Compound; Symmetry; Functional; r.m.s. Fermi speed [×10⁵ m/s]
Sr2CoCu3Ge4; P-4m2; ML-DFT-r2SCAN; 5.06